# Predictions of a model fitted to DFT for real and hypothetical materials (not calculations)

* amorphous As51Sb4P4Se41: ML-r²SCAN (remark: a learned potential made the glass) static dielectric constant 14
* amorphous Si81B19 oxynitride with 61% N: ML-r²SCAN (remark: a learned potential made the glass) static dielectric constant 6.3
* a-PZrON (25.2 at.% P, 9.3 at.% Zr, 32.7 at.% O and 32.7 at.% N): ML-r²SCAN (remark: a learned potential made the glass) static dielectric constant 11
* amorphous tungsten indium silicon oxide (In/(W+In+Si) = 0.21, Si/(W+In+Si) = 0.12): ML-r²SCAN (remark: a learned potential made the glass) static dielectric constant 9